Machine-learning estimates, not calculations

- nickel arsenide (10-11) [P63/mmc] on top of gallium arsenide (100) [F-43m]: ML-predicted r²SCAN+rVV10 (remark: this method failed a lab check: work of separation) work of separation per unit area 1.76 J/m2
- copper(111)/V-terminated SrVO3(001) stack: ML-predicted r²SCAN+rVV10 (remark: this method has passed no lab check, and failed one on pairs that react) interface separation energy 1.31 J/m2